Machine-learning estimates, not calculations

Formula  Case  Method  Remark  0/-2 transition level relative to the CBM (downward) [eV]
monoclinic HfO2  nearest-neighbor pair of an extra, interstitial H atom and interstitial Cu  surrogate HSE06  shallow levels aren't counted  0.49